Estimates for ideal, clean interfaces

## P63/mcm Ta5N6(0001) on Pm-3m TbZn(110)
ML-r2SCAN+rVV10 results
work of separation (WoS): 2.92 J m⁻²

## cubic ZrIr3 (111)/rhombohedral ZnPtF6 (01-12) junction
ML-r2SCAN+rVV10 results
remark: this method failed a lab check: work of separation
work of separation (WoS): 1.47 J m⁻²

## P-6m2 TaN(11-20) on P2/c InTaO4(010)
ML-r2SCAN+rVV10 results
remark: this method failed a lab check: work of separation
work of separation (WoS): 2.85 J m⁻²

## I4/m Ti5Te4(110) on Fm-3m SrO(100)
ML-r2SCAN+rVV10 results
remark: this method failed a lab check: work of separation
work of separation (WoS): 0.72 J m⁻²

## orthorhombic Ti9Se2 (010)/rhombohedral CuGaO2 (01-12) junction
ML-r2SCAN+rVV10 results
remark: this method failed a lab check: work of separation
work of separation (WoS): 1.59 J m⁻²

## trigonal CaSb2O6 (10-12)/orthorhombic GeAsSe (001) junction
ML-r2SCAN+rVV10 results
work of separation (WoS): 0.34 J m⁻²

## cubic V3Ge (100)/trigonal Ni2In3 (01-11) junction
ML-r2SCAN+rVV10 results
work of separation (WoS): 2.76 J m⁻²

## L12 VIr3 (100)/C15 NdPt2 (110) junction
ML-r2SCAN+rVV10 results
work of separation (WoS): 4.24 J m⁻²

## cubic GeTe (111)/tetragonal MnO2 (100) junction
ML-r2SCAN+rVV10 results
work of separation (WoS): 0.94 J m⁻²

## CsCl-type NdZn (100)/cubic ThN (111) junction
ML-r2SCAN+rVV10 results
work of separation (WoS): 2.45 J m⁻²

## C15 ScNi2 (110)/cubic Ir (111) junction
ML-r2SCAN+rVV10 results
work of separation (WoS): 4.93 J m⁻²

## Cmcm VB(010) on P63/mmc YCuO2(11-20)
ML-r2SCAN+rVV10 results
remark: this method failed a lab check: work of separation
work of separation (WoS): 2.58 J m⁻²